These calculated values have been blurred a little, so none is exact

approximate HSE06 run on HfZrO4 (Pc), F on O's site next to Y on Zr's site, an ordered alloy finished: binding energy for F_O(+1) + Y_Zr(0) → F_O–Y_Zr(+1) = 0.29 eV
approximate HSE06 run on β-Ga2O3, complex of the Ga vacancy and an extra H atom between lattice sites at nearest-neighbour separation (remark: v_Ga–H_i can rearrange into a lower defect; v_Ga can rearrange into a lower defect) finished: neutral-state association energy = 4.55 eV
approximate HSE06 run on α-Al2O3, C_Al substitution paired with Zn in place of one Al atom finished: binding energy (positive if they attract) (between neutral defects) = 4.72 eV
approximate HSE06 run on bixbyite In2O3, oxygen vacancy beside tin at an indium site finished: binding energy evaluated at mid-gap = -1.07 eV